A fitted model's guesses for real and hypothetical materials (not calculations)

* film of 1T'-MoTe2(001) on BaSe(100): ML-r²SCAN+rVV10 shortest interfacial contact distance 3.63 angstrom
* film of NbRu(110) on Cr(100): ML-r²SCAN+rVV10 shortest interfacial contact distance 2.49 angstrom
* film of ScGe(001) on AlSb(110): ML-r²SCAN+rVV10 shortest interfacial contact distance 2.50 angstrom
* film of CaS(100) on Cu2CdSiS4(110): ML-r²SCAN+rVV10 shortest interfacial contact distance 2.39 angstrom